Approximate values: calculated results with some random noise added.

[approximate HSE06+SOC] The segregation energy with respect to a bulk site for the Ga-for-Si substitution in layer 3 of wide a-Ti0.50(Si,Ge)0.50/Si0.5Ge0.5 interface sample 3 (site 1, NN: 1 Ge + 3 Si) is -0.2 eV.
Density functional theory with approximate HSE06+SOC puts the segregation energy with respect to a bulk site for Al for Si in the film (site 1, with 2 Ti and 2 Si as neighbours) at a contact of amorphous Ti0.50Si0.50 on Si, wide sample 9 at -1.44 eV.
The approximate HSE06+SOC number for the segregation energy with respect to a bulk site of the P-for-Ge substitution at site 3 in plane 1 of the a-Ti0.50(Si,Ge)0.50-on-Si0.5Ge0.5 contact (coordination 1 Ti + 2 Ge + 2 Si, sample 17) is -0.9 eV.
The segregation energy with respect to a bulk site that approximate r2SCAN (VASP, relaxed, force limit: 0.01) assigns to substitutional As on Si site 1 (3 Ti and 3 Si neighbors) in layer 1 of the a-Ti0.50Si0.50/Si interface (sample 11) is -0.9 eV.
